Estimates, from a fitted model

Each compound, then its ML-estimated bandgap [electron volts]
RbGeBiTe4, 0.70
Ga0.68In0.32As0.12Sb0.88, 0.48
AsSe3, 1.79
MnHgInS3, 1.94
SrSbPO2, 1.73
Y1.2La0.8Se3, 1.65
Dy0.84Ho0.16MnO3, 1.35
HfTe6P2, 0.71
In0.4Ga1.6Te3, 1.11
K3Ho2Cl9, 6.23
Eu(AlSe2)2, 2.78
Ag0.2Cu0.75Ga0.06In0.94Te2 (I-42d, No. 122), 0.95
Ag2CdO4Si, 2.38
Fe0.4O5Sc1.6Ti, 2.53
La3InCuSe7, 1.82
LaAsSe2O, 1.31
SrLaCu0.97Tl0.03Se3, 2.08
LaPS2O8, 6.92
Ru0.15Al3.85SiC4, 2.22
Mg2Ge2AsP3, 1.97
CuI2·2H2O, 2.35
Li2Zn3Te4, 2.42
SrHf0.35Ti0.65O3, 3.34
NdSbS2O, 1.35